compound  theory  remark  electron barrier [eV]
Ge channel with an amorphous Nd₀.₆Ta₀.₄O₁.₁₆N₀.₅ dielectric  ML-r2SCAN with hybrid band edges  a learned potential made the glass; this method failed a lab check; 4f levels left out  1.96
amorphous Si0.7La0.3O1.35N0.34 on Si  ML-r2SCAN with hybrid band edges  a learned potential made the glass; this method failed a lab check  2.21
4H-SiC channel with an amorphous Pr₀.₆Y₀.₄O₁.₀₉N₀.₂₇ dielectric  ML-r2SCAN with hybrid band edges  a learned potential made the glass; this method failed a lab check; 4f levels left out  -0.29
GaN channel with an amorphous Zr₀.₇Mg₀.₃O₁.₂₄N₀.₃₁ dielectric  ML-r2SCAN with hybrid band edges  a learned potential made the glass; this method failed a lab check  1.00
amorphous LuPO4 on InGaP2  ML-r2SCAN with hybrid band edges  a learned potential made the glass; this method failed a lab check  3.42
GaN channel with an amorphous Ge₀.₉Nb₀.₁O₂.₀₅ dielectric  ML-r2SCAN with hybrid band edges  a learned potential made the glass; this method failed a lab check  1.09
3C-SiC channel with an amorphous Nb₀.₇Si₀.₃O₂.₃₅ dielectric  ML-r2SCAN with hybrid band edges  a learned potential made the glass; this method failed a lab check  0.98
GaN channel with an amorphous Sc₀.₅Ti₀.₅O₁.₀₇N₀.₄₆ dielectric  ML-r2SCAN with hybrid band edges  a learned potential made the glass; this method failed a lab check  0.47
amorphous Ta0.6Ti0.4O2.3 on GaN  ML-r2SCAN with hybrid band edges  a learned potential made the glass; this method failed a lab check  0.97
GaN channel with an amorphous La₀.₉B₀.₁O₀.₉₁N₀.₃₉ dielectric  ML-r2SCAN with hybrid band edges  a learned potential made the glass; this method failed a lab check  0.73
GaAs channel with an amorphous B₀.₆Ta₀.₄O₁.₉ dielectric  ML-r2SCAN with hybrid band edges  a learned potential made the glass; this method failed a lab check  1.57
monolayer WS₂ channel with an amorphous Ga₀.₉Ta₀.₁O₁.₆ dielectric  ML-r2SCAN with hybrid band edges  a learned potential made the glass; this method failed a lab check  0.01
InGaAs₂ channel with an amorphous La₀.₈Al₀.₂O₁.₅ dielectric  ML-r2SCAN with hybrid band edges  a learned potential made the glass; this method failed a lab check  2.91
GaN channel with an amorphous La₀.₉Lu₀.₁O₁.₅ dielectric  ML-r2SCAN with hybrid band edges  a learned potential made the glass; this method failed a lab check  1.65
Ge channel with an amorphous Si₀.₇Ge₀.₃O₂ dielectric  ML-r2SCAN with hybrid band edges  a learned potential made the glass; this method failed a lab check  3.33
a-Ca0.8Ba0.2O/germanium heterojunction  ML-r2SCAN with hybrid band edges  a learned potential made the glass; this method failed a lab check  1.95
4H-SiC channel with an amorphous Hf₀.₆Ti₀.₄Te₁.₄₅N₀.₃₆ dielectric  ML-r2SCAN with hybrid band edges  a learned potential made the glass; this method failed a lab check  0.29
monolayer WSe₂ channel with an amorphous Y₂Si₂O₇ dielectric  ML-r2SCAN with hybrid band edges  a learned potential made the glass; this method failed a lab check  2.14
amorphous Al0.5Pr0.5O0.6N0.6 on GaN  ML-r2SCAN with hybrid band edges  a learned potential made the glass; this method failed a lab check; 4f levels left out  0.96
amorphous B0.9Mg0.1O1.45 on GaN  ML-r2SCAN with hybrid band edges  a learned potential made the glass; this method failed a lab check  4.52
amorphous Ti0.9Sc0.1O1.95 on GaN  ML-r2SCAN with hybrid band edges  a learned potential made the glass; this method failed a lab check  0.66
amorphous Hf0.8Al0.2O1.9 on Si  ML-r2SCAN with hybrid band edges  a learned potential made the glass; this method failed a lab check  1.56
monolayer WSe₂ channel with an amorphous Ga₀.₇La₀.₃O₁.₅ dielectric  ML-r2SCAN with hybrid band edges  a learned potential made the glass; this method failed a lab check  0.90
4H-SiC channel with an amorphous Ti₀.₈Nd₀.₂O₁.₉ dielectric  ML-r2SCAN with hybrid band edges  a learned potential made the glass; this method failed a lab check; 4f levels left out  -0.37
amorphous Ge3N4 on GaN  ML-r2SCAN with hybrid band edges  a learned potential made the glass; this method failed a lab check  0.43
monolayer WS₂ channel with an amorphous Y₂Sr₂O₅ dielectric  ML-r2SCAN with hybrid band edges  a learned potential made the glass; this method failed a lab check  3.10
Ge channel with an amorphous Ta₀.₉Hf₀.₁O₂.₄₅ dielectric  ML-r2SCAN with hybrid band edges  a learned potential made the glass; this method failed a lab check  1.67
4H-SiC channel with an amorphous Zr₀.₆Ga₀.₄O₁.₈ dielectric  ML-r2SCAN with hybrid band edges  a learned potential made the glass; this method failed a lab check  0.36
GaSb channel with an amorphous Zr₀.₆Hf₀.₄O₂ dielectric  ML-r2SCAN with hybrid band edges  a learned potential made the glass; this method failed a lab check  1.92
AlGaAs₂ channel with an amorphous SnMgO₃ dielectric  ML-r2SCAN with hybrid band edges  a learned potential made the glass; this method failed a lab check  -0.94
Ge channel with an amorphous Nd₀.₇Hf₀.₃ON₀.₄₃ dielectric  ML-r2SCAN with hybrid band edges  a learned potential made the glass; this method failed a lab check; 4f levels left out  1.92
amorphous Sm0.7B0.3S1.5 on Si  ML-r2SCAN with hybrid band edges  a learned potential made the glass; this method failed a lab check; 4f levels left out  1.27